Compound, Symmetry, Case, Functional, Electron affinity (EA) [eV]
(10-12)-oriented Sc2O2Se surface, P6_3/mmc, from the bulk band edges, ML-DFT-r2SCAN, 2.91
Zn3HgTe4, I-42m, "(102) surface, from the bulk band edges", ML-r2SCAN+rVV10, 4.09
(011)-oriented MnSbF6 surface, P-1, from the bulk band edges, ML-DFT-HSE06, 4.14
strontium uranate (SrUO4), I4_1/a, "(001) surface, from the bulk band edges", ML-DFT-HSE06, 3.37
(110)-oriented CoSbF5 surface, I-42d, from the bulk band edges, ML-DFT-HSE06, 2.78
Pu(TeO3)2, P21/c, "(010) surface, from the bulk band edges", ML-DFT-HSE06, 4.57
(112)-oriented Zr2Ca3O7 surface, I4/mmm, from the bulk band edges, ML-DFT-r2SCAN, 1.51
(100)-oriented WIn2O6 surface, P2/c, from the bulk band edges, ML-DFT-r2SCAN, 4.88
Ba7Ir6Se19, P-1, "(001) surface, from the bulk band edges", ML-DFT-r2SCAN, 3.89
(111)-oriented CdLu2O4 surface, C2/m, from the bulk band edges, ML-DFT-r2SCAN, 3.20
bismuth antimonate (BiSbO4), Pnna, "(100) surface, from the bulk band edges", ML-DFT-HSE06, 3.34
Zn2MoO4(SeO3), P21, "(001) surface, from the bulk band edges", ML-DFT-HSE06, 3.33
(001)-oriented BiSbTe3 surface, Pnma, from the bulk band edges, ML-DFT-HSE06, 4.26
CsMnO2, P-1, "(10-1) surface, from the bulk band edges", ML-r2SCAN+U, 0.06
(101)-oriented MgCu2GeSe4 surface, I-42m, from the bulk band edges, ML-DFT-HSE06, 4.60
(011)-oriented AlY3S6 surface, P-1, from the bulk band edges, ML-DFT-r2SCAN, 3.84
(211)-oriented PbThO4 surface, I4_1md, from the bulk band edges, ML-DFT-r2SCAN, 5.43
(01-12)-oriented Al3Sr3P5 surface, R-3c, from the bulk band edges, ML-r2SCAN+rVV10, 2.40
(101)-oriented MgScO5V surface, C2/c, from the bulk band edges, ML-DFT-HSE06, 4.20
(001)-oriented RhK2H2F8 surface, P2_1/c, from the bulk band edges, ML-DFT-r2SCAN, 6.57
(001)-oriented Sn5Ba10CsAs12P3 surface, P-1, from the bulk band edges, ML-r2SCAN+rVV10, 2.17
lithium phosphide (Li3P), P6_3/mmc, "(10-10) surface, from the bulk band edges", ML-DFT-HSE06, 1.90
(101)-oriented Ge3Te2C4Se9 surface, P2_1/m, from the bulk band edges, ML-r2SCAN+rVV10, 4.51
(110)-oriented SnIn2S4 surface, C2/m, from the bulk band edges, ML-DFT-HSE06, 4.25